Estimated by a model fitted to DFT

Calculations on Na on In's site next to Sc on In's site in bixbyite In2O3 (Ia-3) with ML-HSE06 (remark: shallow levels aren't counted) yield a transition level above valence band (+1/0) of 0.5 eV.
With estimated HSE06, we obtain for Sn on Al's site next to interstitial Cu in α-Al2O3 (remark: shallow levels aren't counted) a +3/+2 charge-state transition energy above the VBM of 2.14 eV.
With ML-predicted HSE06, we obtain for a complex of W on the Si sublattice and a vacant Si site at nearest-neighbour separation in hafnon (HfSiO4) (remark: shallow levels aren't counted) a +2/+1 ionization level above the VBM of 1.37 eV.
Calculations on the nearest-neighbour configuration of Sc at a site normally held by W and Na at a site normally held by W in 2H-WSe2 with estimated HSE06 (remark: shallow levels aren't counted) yield a ε(-2/-3) above the valence band maximum of 0.99 eV.
Calculations on the Si_Ga substitutional defect directly beside Ag substituting for Ga in monoclinic Ga2O3 with estimated HSE06 (remark: shallow levels aren't counted) yield a transition level above valence band (0/-1) of 1.64 eV.
Calculations on the W_Si-O_i pair in SiGe, ordered as zinc blende (the real alloy is random) with ML-predicted HSE06 (remark: shallow levels aren't counted) yield a transition level above valence band (0/-1) of 1.1 eV.
With ML-HSE06, we obtain for the 1NN complex of the Cr_i defect with a single Cu interstitial in α-quartz SiO2 (remark: shallow levels aren't counted) a (+2/+1) level measured from the valence band maximum of 3.24 eV.
With estimated HSE06, we obtain for a complex of the Li interstitial and a single W atom replacing Hf at nearest-neighbour separation in monoclinic HfO2 (remark: shallow levels aren't counted) a ε(+1/0) − E_V of 4.51 eV.
With ML-predicted HSE06, we obtain for Cu on the Ga sublattice immediately neighbouring a single Na atom replacing Ga in zinc-blende GaAs (remark: shallow levels aren't counted) a ε(-2/-3) − E_V of 0.79 eV.
Calculations on an interstitial Co atom as a nearest neighbour of one Be atom in place of a host C atom in diamond with ML-estimated HSE06 (remark: shallow levels aren't counted) yield a E(0/-1) − E_VBM of 1.6 eV.
With ML-HSE06, we obtain for a nearest-neighbor pair of a vacant C site and a P_C substitution in 4H-SiC (remark: shallow levels aren't counted) a thermodynamic charge transition level (+3/+1) from the valence band of 1.09 eV.
Calculations on Al on Zn's site next to P on Zn's site in wurtzite ZnO (P63mc) with ML-HSE06 (remark: shallow levels aren't counted) yield a thermodynamic +4/+2 level above the valence band of 1.34 eV.
With estimated HSE06, we obtain for Cl on N's site next to Hf on Al's site in wurtzite AlN (remark: shallow levels aren't counted) a transition level above valence band (+3/+2) of 3.34 eV.
Calculations on one P atom in place of a host In atom directly beside substitutional B on the In site in zinc-blende InP with surrogate HSE06 (remark: shallow levels aren't counted) yield a transition level above valence band (+1/0) of 0.98 eV.
With ML-estimated HSE06, we obtain for one Sn atom in place of a host Ti atom in the first coordination shell of Ga at a site normally held by Ti in rutile TiO2 (remark: shallow levels aren't counted) a transition level above valence band (0/-1) of 0.32 eV.
Calculations on a complex of substitutional C on the As sublattice and interstitial Co in CuAu-type InGaAs2 (an ordered alloy) with estimated HSE06 (remark: shallow levels aren't counted) yield a +1/0 thermodynamic level (from VBM) of 0.43 eV.
With estimated HSE06, we obtain for F substituting for O paired with an extra, interstitial Cu atom in cuprite (Cu2O) (remark: shallow levels aren't counted) a transition level above valence band (+1/0) of 0.03 eV.
Calculations on substitutional tellurium on the germanium sublattice beside substitutional rhenium on the germanium sublattice in germanium with ML-HSE06 (remark: shallow levels aren't counted) yield a +3/+2 level, VBM-referenced of 0.19 eV.
With surrogate HSE06, we obtain for the Al_Mo-Be_i pair in bulk 2H-MoS2 (remark: shallow levels aren't counted) a ε(0/-1) above the valence band maximum of 0.43 eV.
Calculations on a complex of La on the Ce sublattice and an extra H atom between lattice sites at nearest-neighbour separation in ceria (CeO2) (Fm-3m) with ML-estimated HSE06 (remark: shallow levels aren't counted) yield a +2/+1 level, VBM-referenced of 0.41 eV.
Calculations on the first-neighbour pair formed by the Li_i defect and the Mg_Ga substitutional defect in InGaZnO4 (P2/m) (an ordered alloy) with ML-estimated HSE06 (remark: shallow levels aren't counted) yield a transition level for +1/0 relative to the VBM of 0.04 eV.
Calculations on Mo substituting for Ga with substitutional Li on the Ga site as its nearest neighbour in wurtzite GaN with estimated HSE06 (remark: shallow levels aren't counted) yield a ε(+1/0) above the valence band maximum of 1.47 eV.
Calculations on the nearest-neighbour configuration of a single Cu interstitial and the Ti_Y substitutional defect in cubic Y2O3 (Ia-3) with ML-HSE06 (remark: shallow levels aren't counted) yield a thermodynamic charge transition level (0/-1) from the valence band of 5 eV.
Calculations on interstitial sodium beside tantalum in place of one zirconium atom in Hf0.5Zr0.5O2 in hafnia's polar orthorhombic form, with Hf and Zr in alternate (001) planes with ML-HSE06 (remark: shallow levels aren't counted) yield a transition level for 0/-2 relative to the VBM of 4.98 eV.